Properties predicted by machine learning for materials that may not exist (not simulated directly).

| crystal | symmetry | method | predicted band gap [eV] |
|---|---|---|---|
| AlS | P-6m2 | ML-DFT-r2SCAN | 1.83 |
| Pd6AuBi2 | C2/m | ML-DFT-r2SCAN | 0.00 |
| ZrPd5P | P4/mmm | ML-DFT-r2SCAN | 0.00 |
| GaMnTi2 | Cmmm | ML-DFT-r2SCAN | 0.00 |
| YAlTeSe2 | P21/c | ML-DFT-r2SCAN | 2.11 |
| RbMo14Se4 | P4/mmm | ML-DFT-r2SCAN | 0.00 |
| CoP4 (cobalt tetraphosphide) | C2/c | ML-DFT-r2SCAN | 0.00 |
| Ba4Fe2TiSnSe11 | P42/mmc | ML-DFT-r2SCAN | 0.55 |